According to ML-r2SCAN+rVV10 with HSE06 band edges, Te on the P site in cubic GaIn₇P₈ [F4̄3m, no. 216] (growth conditions giving the lowest defect formation energy) (remark: further charges may be stable) has a midgap formation energy of 0.13 eV.
According to ML-r2SCAN with HSE06 band edges, Ho on the Ti site in rhombohedral TiCuO₃ [R3c, no. 161] (remark: further charges may be stable; 4f levels left out) has a (−/0) defect level above the top of the valence band of 0.52 eV.
At the ML-DFT-r2SCAN level, the (401) surface of CuZn4O5 [C2/m] (from the bulk band edges) shows an E_vac − E_VBM of 4.87 eV.
At the ML-r2SCAN+rVV10 level, a two-layer Ce₅AlI₂ slab (remark: this method failed a lab check) shows an interfacial work of separation of 0.334 J m-2.
According to an ML model of the study of adsorption in HSE06 (starting from r2SCAN's structures), a (021)-oriented surface of orthorhombic Ga₂Au₅Si [Cmmm, no. 65] has a HSE06 adsorption energy of H of -0.16 eV.
At the ML-DFT-r2SCAN level, rhombohedral BiAu₂Sb [R3̄m, no. 166] shows a heat of formation of 0.01 eV per atom.
At the ML-r2SCAN with HSE06 band edges level, V on Li's site in Rb2Li14Pb3O14 [Immm] (remark: further charges may be stable) shows a (0/+) defect level above the top of the valence band of 3.04 eV.
According to ML-GW (G0W0 from r2SCAN), hexagonal V₂O₅ [P6/mmm, no. 191] has an estimated energy gap of 2.25 eV.